These calculated values have been blurred a little, so none is exact

{"compound": "zincblende BN", "space_group": "F-43m, No. 216", "system": "interstitial Ag diffusion, charge state 0, unpaired electrons: 1", "method": "approximate r2SCAN meta-GGA", "migration barrier for 3D percolation [eV]": 2.97}
{"compound": "CoSi2", "space_group": "Fm-3m", "system": "vanadium migration by the vacancy mechanism, fluorite-type, on Co's site, paired with a vacancy of Co", "method": "approximate r2SCAN meta-GGA", "remark": "The search reached its limit of time before it had tried every likely hop, so a lower path is likelier than usual", "migration barrier for 3D percolation [eV]": 2.94}
{"compound": "tetragonal TiSrO3", "space_group": "I4/mcm, No. 140", "system": "interstitial Ar diffusion, charge state 0", "method": "approximate HSE06 hybrid DFT", "energy barrier for migration within the (1 -1 0) plane [eV]": 1.09}
{"compound": "CdTe", "space_group": "F-43m", "system": "Li migration by the vacancy mechanism, zinc-blende, on Cd's site, paired with a vacancy of Cd, charge -3", "method": "approximate r2SCAN meta-GGA", "remark": "The guest and the vacancy have formal charges of one sign, so they may repel, and be kept together only by the definition", "migration barrier for 3D percolation [eV]": 0.68}
{"compound": "AlAs", "system": "interstitial P diffusion, charge state -1", "method": "approximate HSE06 hybrid DFT", "migration barrier for 3D percolation [eV]": 0.82}
{"compound": "zincblende BAs", "space_group": "F-43m, No. 216", "system": "vacancy-mediated Sc diffusion on the B sublattice, charge state -3", "method": "approximate r2SCAN meta-GGA", "migration barrier for 3D percolation [eV]": 3.49}
{"compound": "rutile TiO2", "space_group": "P42/mnm, No. 136", "system": "interstitial Li diffusion, charge state +1", "method": "approximate r2SCAN meta-GGA", "remark": "The lowest form's or the saddle's largest moves, in the smaller cell and then in HSE06, add up to over 0.8 Å, so HSE06's value is less sure", "migration energy barrier along the [0 0 1] direction [eV]": 0.37}
{"compound": "monoclinic ZrO2", "space_group": "P21/c, No. 14", "system": "interstitial W diffusion, charge state +2", "method": "approximate r2SCAN meta-GGA", "migration energy barrier along the [1 0 1] direction [eV]": 3.12}
{"compound": "zircon-type ZrSiO4", "space_group": "I41/amd, No. 141", "system": "interstitial F diffusion, charge state -1", "method": "approximate HSE06 hybrid DFT", "migration energy barrier along the [0 0 1] direction [eV]": 0.33}
{"compound": "Si", "system": "interstitial F diffusion, charge state -1", "method": "approximate r2SCAN meta-GGA", "migration barrier for 3D percolation [eV]": 0.96}
{"compound": "3C-SiC", "space_group": "F-43m, No. 216", "system": "interstitial P diffusion, charge state +1, unpaired electrons: 2", "method": "approximate HSE06 hybrid DFT", "remark": "If the spin changes on the way, to 0 unpaired electrons, the barrier in HSE06 could be as low as 2.20 eV", "migration barrier for 3D percolation [eV]": 2.22}
{"compound": "GaAs", "system": "interstitial Br diffusion, charge state +1", "method": "approximate HSE06 hybrid DFT", "migration barrier for 3D percolation [eV]": 1}